Zn3La7 in No. 186 / ML-r²SCAN (remark: without LO-TO splitting) / highest optical phonon frequency at Γ: 134 cm⁻¹
TaMnRhSrO6 in No. 7 / ML-r2SCAN+U (remark: without LO-TO splitting) / highest optical phonon frequency at Γ: 796 cm⁻¹
Ba2ZnSi2Po7 in R3 / ML-r2SCAN+rVV10 (remark: without LO-TO splitting) / highest optical phonon frequency at Γ: 356 cm⁻¹
Lu2La2S3O3 in No. 166 / ML-r2SCANh (remark: without LO-TO splitting) / highest optical phonon frequency at Γ: 523 cm⁻¹
Be2Hf2GeO8 in No. 4 / ML-r2SCANh (remark: without LO-TO splitting) / highest optical phonon frequency at Γ: 920 cm⁻¹
HfScAgS4 in No. 74 / ML-r²SCAN (remark: without LO-TO splitting) / highest optical phonon frequency at Γ: 371 cm⁻¹
Zr3K2OF12 in No. 166 / ML-r²SCAN (remark: without LO-TO splitting) / highest optical phonon frequency at Γ: 667 cm⁻¹
Th2N2Te in No. 139 / ML-r2SCANh (remark: without LO-TO splitting) / highest optical phonon frequency at Γ: 547 cm⁻¹
GaNi2V in No. 59 / ML-r²SCAN (remark: without LO-TO splitting) / highest optical phonon frequency at Γ: 260 cm⁻¹
MnSrO3 in No. 194 / ML-r2SCAN+U (remark: without LO-TO splitting) / highest optical phonon frequency at Γ: 785 cm⁻¹
CuK11Si12O12N12 in No. 1 / ML-r²SCAN (remark: without LO-TO splitting) / highest optical phonon frequency at Γ: 1139 cm⁻¹
Li4CaMo3O12 in I-42d / ML-r²SCAN (remark: without LO-TO splitting) / highest optical phonon frequency at Γ: 948 cm⁻¹
V7Ti4CuO28 in No. 1 / ML-r²SCAN (remark: without LO-TO splitting) / highest optical phonon frequency at Γ: 1085 cm⁻¹
V8RuCu7O32 in No. 1 / ML-r2SCAN+U (remark: without LO-TO splitting) / highest optical phonon frequency at Γ: 947 cm⁻¹
CsNF4 in No. 4 / ML-r²SCAN (remark: without LO-TO splitting) / highest optical phonon frequency at Γ: 1261 cm⁻¹
SrBaTeO5 in No. 62 / ML-r²SCAN (remark: without LO-TO splitting) / highest optical phonon frequency at Γ: 768 cm⁻¹